Surrogate-model predictions

According to surrogate r2SCAN+rVV10, I41md TaP(001) on Fm-3m KCl(100) (remark: this method failed a lab check: work of separation) has an ideal work of separation of 0.6 J/m². At the surrogate r2SCAN+rVV10 level, P4/mmm MnIr(112) on Im-3m K(110) shows an ideal work of separation of 1.4 J/m². At the surrogate r2SCAN+rVV10 level, a cubic zirconium nitride (100)/rhombohedral magnesium cyanamide (01-12) junction (remark: this method failed a lab check: work of separation) shows an ideal work of separation of 1.4 J/m². At the surrogate r2SCAN+rVV10 level, a tetragonal titanium hydride (101)/trigonal strontium metaantimonate (11-20) junction (remark: this method failed a lab check: work of separation) shows an ideal work of separation of 2.6 J/m².